formula  symmetry  functional  B [GPa]
La10RhSi5  Fmm2  ML-r²SCAN  51
TiTa2B4  Immm  ML-r²SCAN  289
Ca14HoNi8P15  Amm2  ML-r²SCAN  75
La2Ta2MgAs  I4mm  ML-r²SCAN  64
La8Ti7Pb3O30  Cc  ML-r²SCAN  136
Mg2Sc6AgIr12Ru3  Pmm2  ML-r²SCAN  211
MgInGa  Amm2  ML-r²SCAN  50
ZnFe(CO3)2  P21/c  ML-r2SCAN+U  120
Na4Mg2Ti3GeS12  C2/m  ML-r²SCAN  40
Sc4Cu2AuC2S3  R3  ML-r²SCAN  120
CoSn2O2(PO4)2  P2_1/c  ML-r2SCAN+U  88
Sr2DyCu2GaO7  Ima2  ML-r²SCAN  124
Cu2BaSnTe4  I-42m  ML-r2SCAN+rVV10  40
Ta4MnRu  Pmmn  ML-r²SCAN  241
HgV2S4  I4_1/amd  ML-r²SCAN  78
Zr3ZnSe  Cmcm  ML-r²SCAN  115
CaHf2Mg2ZrF18  Cmc2_1  ML-r²SCAN  77
AgZn18W17N36  P-6m2  ML-r²SCAN  251
Ca9Ge3N2  P-3m1  ML-r²SCAN  46
Ti4IrAlC2  P-6m2  ML-r²SCAN  185
Cs2KB6O10Br  C2/c  ML-r²SCAN  32
La5Ru2Bi  I4/mcm  ML-r²SCAN  46
Tb4Ni3Rh  Pmm2  ML-r²SCAN  84
Sc2Rh3Al  Cmmm  ML-r²SCAN  166
Zn4OF6  C2/c  ML-r2SCAN+U  110
Sr2O2(CF2)  P-3m1  ML-r²SCAN  59
NdRhSi3  I4mm  ML-r²SCAN  126
filled skutterudite BaFe4P12  -  ML-r²SCAN  152
MgZn2F6  R3  ML-r2SCAN+U  70
EuMn2Ni7As2P3  R3  ML-r²SCAN  127
SrMg2N3  Cmcm  ML-r²SCAN  81
GeSnCo  Pca2_1  ML-r²SCAN  108